Properties predicted by machine learning for known or invented materials (not first-principles results).

When a $\mathrm{S_{Cd}}$ center in orthorhombic Ba$_5$CdFe$_5$S$_{13}$ (barium cadmium iron sulfide) (Pmc2$_1$, no. 26) (at the allowed chemical potentials that minimize its formation energy) is calculated with ML-r2SCAN with HSE06 band edges (remark: further charges may be stable), the defect formation energy at mid-gap is 0.90 eV.
When a $\mathrm{Ni_{Cu}}$ center in tetragonal lanthanum copper oxysulfide (LaCuOS) (P4/nmm, no. 129) is calculated with an ML model of the study of a defect (r2SCAN, against HSE06's band edges) (remark: further charges may be stable), the formation energy of the defect with the Fermi level at mid-gap, under growth conditions that favour it is 0.60 eV.
We ran an ML model of the study of a defect (r2SCAN, against HSE06's band edges) on a $\mathrm{H_{i}}$ center in triclinic ZrTiS$_4$ (zirconium titanium sulfide) (P$\bar{1}$, no. 2) (remark: further charges may be stable) and found that its formation energy of the defect with the Fermi level at mid-gap, under growth conditions that favour it is 0.55 eV.
We ran an ML model of the study of a defect (r2SCAN, against HSE06's band edges) on a vanadium-for-Si substitution in tetragonal BeCdSi$_2$As$_4$ (I$\bar{4}$, no. 82) (remark: further charges may be stable) and found that its formation energy of the defect with the Fermi level at mid-gap, under growth conditions that favour it is 1.06 eV.